Formula  Space group  Case  Method  Result
Mg6CrSe8  Fm-3m  -  ML-DFT (r2SCAN)  highest phonon frequency 291 cm-1
CoAl(100)/TmN(100)  -  -  ML-r2SCAN+rVV10  shortest distance across 1.96 Å
Cu3NiI8  C2/m  -  ML-r2SCAN+U+rVV10 shifted to the HSE06 gap  birefringence at long wavelengths 0.65
ONi5  I4/mcm  -  ML-DFT (r2SCAN)  mean interband ε2 from 800 to 2500 nm 44.8
CaS2O6F2  P-3  at 300 K  ML-r2SCAN+U+rVV10  heat capacity weighted anharmonic linewidth percent of frequency 6.44
BaCo(SeO3)2  Pnma  -  ML-r2SCAN+U and HSE06  strongest infrared line's intensity 1100 km/mol
Sc3CaGa2  P-3m1  -  ML-DFT (r2SCAN)  interband ε2 (5 eV) 7.08
C16H14La2O3S2  P-1  -  ML-r2SCAN+rVV10 shifted to the HSE06 gap  birefringence at 589 nm 0.32
BeCr6O16  P2/m  -  ML-hybrid DFT (HSE06)  reflectance below the gap 0.123
ZrPtAu  I4mm  -  ML-DFT (r2SCAN)  mean interband ε2 from 800 to 2500 nm 5.7
ordered Ca0.25Sr0.75TiO3  R-3  -  ML-DFT (r2SCAN)  volume 11.7 Å³ per atom
MgIn2Bi2  Cmcm  -  ML-DFT (r2SCAN)  resistivity times mean free path 16.6 ×10⁻¹⁶ Ω m²
Al0.875Ga0.125Sb/Al0.8125Ga0.1875Sb on GaP(001)  -  -  ML-HSE06+SOC  estimated first layer's gap 0.447 eV
zinc difluoride  P3121  -  ML-DFT (r2SCAN)  largest longitudinal e 0.23 C/m²
Na2CrCl3F  Cmmm  -  ML-hybrid DFT (HSE06)  estimated band gap with spin-orbit coupling 3.34 eV
Ti4GeW7  Imm2  -  ML-DFT (r2SCAN)  isochoric specific heat at 298 K 0.179 J/(g K)